ML estimates for materials that may not exist (not first-principles results):

triclinic ScTlP2S6 [P-1] / ML-r²SCAN+rVV10 / effective hole mass: 1.59 m0
cubic WPtCs2O6 [Fm-3m] / ML-DFT-r2SCAN / effective hole mass: 2.81 m0
trigonal ScMnAgCl6 [P-31c] / ML-r²SCAN+rVV10 / effective hole mass: 2.50 m0
tetragonal TaAu2CuS4 [P-42m] / ML-HSE06 with spin-orbit coupling where it matters, averaged at 300 K, over all directions / direction-averaged hole mass from HSE06: 0.61 m0
monoclinic GaCl3 [P21/c] / ML-r²SCAN+rVV10 / effective hole mass: 8.0 m0
cubic KFr2SbBr6 [Fm-3m] / ML-r²SCAN+rVV10 / effective hole mass: 2.43 m0
K6Rb6SBr8O [P-1] / ML-r²SCAN+rVV10 / effective hole mass: 13.1 m0
trigonal WNbKO6 [P3121] / ML-r²SCAN+rVV10 / effective hole mass: 4.3 m0